Predictions of a model fitted to DFT for possibly hypothetical materials (not calculations):

When Al5Zn12Ga2Rh5 in Cmmm is calculated with ML-r²SCAN, the rigidity modulus is 58 GPa.

When NbCu₃Si₃Pt₃S₇ in P2₁/c, monoclinic is calculated with ML-r2SCAN+rVV10, the predicted band gap is 0.08 eV.